{"formula": "LaGa9Fe11Sb3Rh9", "sg": "Fddd", "xc": "ML-DFT (r2SCAN)", "mean imaginary dielectric constant ε₂ due to interband transitions at wavelengths of 800 to 2500 nm": 38.4}
{"formula": "YPtAu2", "sg": "I-4m2", "xc": "ML-DFT (r2SCAN)", "mean imaginary dielectric constant ε₂ due to interband transitions at wavelengths of 800 to 2500 nm": 11.3}
{"formula": "ZrRh", "sg": "Pnma", "xc": "ML-DFT (r2SCAN)", "mean imaginary dielectric constant ε₂ due to interband transitions at wavelengths of 800 to 2500 nm": 37.6}
{"formula": "TiPd3Hf2", "sg": "P4/mmm", "xc": "ML-DFT (r2SCAN)", "mean imaginary dielectric constant ε₂ due to interband transitions at wavelengths of 800 to 2500 nm": 38.5}
{"formula": "Li2AuTe", "sg": "F-43m", "xc": "ML-DFT (r2SCAN)", "mean imaginary dielectric constant ε₂ due to interband transitions at wavelengths of 800 to 2500 nm": 4.0}
{"formula": "Sc4NiPd3", "sg": "P-3", "xc": "ML-DFT (r2SCAN)", "mean imaginary dielectric constant ε₂ due to interband transitions at wavelengths of 800 to 2500 nm": 33.9}
{"formula": "Sr4InGeN2", "sg": "Amm2", "xc": "ML-DFT (r2SCAN)", "mean imaginary dielectric constant ε₂ due to interband transitions at wavelengths of 800 to 2500 nm": 9.5}
{"formula": "Ba3SnAlGe2", "sg": "Imm2", "xc": "ML-DFT (r2SCAN)", "mean imaginary dielectric constant ε₂ due to interband transitions at wavelengths of 800 to 2500 nm": 9.9}
{"formula": "Y4Au3Pt", "sg": "Pmm2", "xc": "ML-DFT (r2SCAN)", "mean imaginary dielectric constant ε₂ due to interband transitions at wavelengths of 800 to 2500 nm": 39.6}
{"formula": "YZn4Co2Ir", "sg": "Cmcm", "xc": "ML-DFT (r2SCAN)", "mean imaginary dielectric constant ε₂ due to interband transitions at wavelengths of 800 to 2500 nm": 44.0}
{"formula": "Mg4GaSi3", "sg": "Pmm2", "xc": "ML-DFT (r2SCAN)", "mean imaginary dielectric constant ε₂ due to interband transitions at wavelengths of 800 to 2500 nm": 14.3}
{"formula": "InGa4Ge3PdRh3", "sg": "P4mm", "xc": "ML-DFT (r2SCAN)", "mean imaginary dielectric constant ε₂ due to interband transitions at wavelengths of 800 to 2500 nm": 34.5}
{"formula": "CaPd4Bi", "sg": "F-43m", "xc": "ML-DFT (r2SCAN)", "mean imaginary dielectric constant ε₂ due to interband transitions at wavelengths of 800 to 2500 nm": 41.2}
{"formula": "Ho4Cr3Sb2AsSe2", "sg": "P-6m2", "xc": "ML-DFT (r2SCAN)", "mean imaginary dielectric constant ε₂ due to interband transitions at wavelengths of 800 to 2500 nm": 13.3}
{"formula": "MnAlMoAs4", "sg": "C2/m", "xc": "ML-DFT (r2SCAN)", "mean imaginary dielectric constant ε₂ due to interband transitions at wavelengths of 800 to 2500 nm": 20.8}
{"formula": "BaMg4Ag", "sg": "Pmma", "xc": "ML-DFT (r2SCAN)", "mean imaginary dielectric constant ε₂ due to interband transitions at wavelengths of 800 to 2500 nm": 36.7}